# A fitted model's guesses for materials that may not exist (not first-principles results)

| Compound | Symmetry | System | Functional | Remark | Acceptor ionization energy (0/-) [eV] |
|---|---|---|---|---|---|
| GaSe2 | P1 | O on Se's site | ML-r2SCAN+rVV10 with HSE06 band edges | further charges may be stable | 1.27 |